Learned estimates of DFT results for known or invented materials (not calculations):

Rh6CuZn5 (R-3m) by ML-r2SCAN meta-GGA → reflectance at 633 nm 51 %
Sr2CuAl (Amm2) by ML-r2SCAN meta-GGA → reflectance at 633 nm 58 %
Sc5Ta5Co2C8 (C2/m) by ML-r2SCAN meta-GGA → reflectance at 633 nm 47 %
V3CMg (Cmcm) by ML-r2SCAN meta-GGA → reflectance at 633 nm 55 %